Surrogate-model predictions

Task: estimate the surrogate r2SCAN+rVV10 result for a film of In(101) on GaN(101̄0) (wurtzite structure) (remark: this method failed its lab check).
Answer: W_sep 1.28 J/m^2

Task: estimate the surrogate r2SCAN+rVV10 result for Pnma HfSi(210) on Pna21 CdP2(100) (remark: this method failed a lab check: work of separation).
Answer: W_sep 1.36 J/m^2

Q: What does surrogate r2SCAN+rVV10 give for a film of Mo(110) on Ta₂O₅(111) (B-type pentoxide structure) (remark: this method failed a lab check: a work of adhesion's change between two substrates)?
A: The W_sep is 1.88 J/m^2.

Q: What does surrogate r2SCAN+rVV10 give for Pm-3n Nb3Ge(100) on C2/m TaSb2(001)?
A: The W_sep is 3.61 J/m^2.

Task: estimate the surrogate r2SCAN+rVV10 result for P4/mmm K2PtCl4(111) on P63mc AlN(10-10).
Answer: W_sep 0.67 J/m^2

Task: estimate the surrogate r2SCAN+rVV10 result for Ba₃As₁₄(010) covered by Nb₃Al₂C(110) (remark: this method failed a lab check: work of separation).
Answer: W_sep 2.16 J/m^2

Task: estimate the surrogate r2SCAN+rVV10 result for P42/nmc ZrO2(101) on P-3m1 ZrS2(0001).
Answer: W_sep 0.47 J/m^2

Q: What does surrogate r2SCAN+rVV10 give for ScAlO₃(100) covered by Nb₃Ge(110) (remark: this method failed a lab check: work of separation)?
A: The W_sep is 2.33 J/m^2.

Task: estimate the surrogate r2SCAN+rVV10 result for Mg₃NF₃(100) covered by KAuO₂(010).
Answer: W_sep 0.38 J/m^2

Task: estimate the surrogate r2SCAN+rVV10 result for Rb₂SnCl₆(111) covered by TaB₂(0001) (remark: this method failed a lab check: work of separation).
Answer: W_sep 1.59 J/m^2

Task: estimate the surrogate r2SCAN+rVV10 result for P4/mmm CoPt(001) on Cmcm ScGe(111).
Answer: W_sep 3.83 J/m^2

Q: What does surrogate r2SCAN+rVV10 give for BaMgF₄(010) covered by NbSe₂(0001) (remark: this method failed a lab check: work of separation)?
A: The W_sep is 0.28 J/m^2.

Q: What does surrogate r2SCAN+rVV10 give for cubic CdS(110) covered by MoSe₂(0001)?
A: The W_sep is 0.28 J/m^2.

Q: What does surrogate r2SCAN+rVV10 give for AlB₂(0001) covered by AlTi₄N₃(0001)?
A: The W_sep is 7.01 J/m^2.

Task: estimate the surrogate r2SCAN+rVV10 result for a film of Ce(001) on B-terminated MoB₂(0001) (rhombohedral MoB₂ structure) (remark: this method has passed no lab check, and failed one on pairs that react).
Answer: W_sep 4.17 J/m^2

Q: What does surrogate r2SCAN+rVV10 give for Yb(110) covered by SrRuO₃(010)?
A: The W_sep is 4.4 J/m^2.

Q: What does surrogate r2SCAN+rVV10 give for TbHg(100) covered by Ti₃Ge(110)?
A: The W_sep is 2.82 J/m^2.

Task: estimate the surrogate r2SCAN+rVV10 result for P4/mmm TiAl(101) on Pnma Co2Si(101).
Answer: W_sep 4.6 J/m^2

Task: estimate the surrogate r2SCAN+rVV10 result for P63mc BeO(0001)A on P-3m1 MgO2H2(0001).
Answer: W_sep 0.69 J/m^2

Task: estimate the surrogate r2SCAN+rVV10 result for Al₄CO₄(010) covered by Ti(101̄1) (remark: this method failed a lab check: work of separation).
Answer: W_sep 1.98 J/m^2

Task: estimate the surrogate r2SCAN+rVV10 result for LaPd₃(111) covered by V₃Sb(111).
Answer: W_sep 2.83 J/m^2

Q: What does surrogate r2SCAN+rVV10 give for PtCoO₂(0001) covered by Ag(110)?
A: The W_sep is 3.39 J/m^2.

Task: estimate the surrogate r2SCAN+rVV10 result for Gd₂BiO₂(101) covered by Bi₄Se₃(0001).
Answer: W_sep 0.56 J/m^2

Q: What does surrogate r2SCAN+rVV10 give for P63/mmc Zr(10-10) on P6322 Ni3N(0001)?
A: The W_sep is 5.67 J/m^2.